Calculated results with some random noise added

1. cuprite Cu2O, vacancy on the O sublattice directly beside the V_O defect: approximate HSE06 transition level above valence band (0/-1) 1.86 eV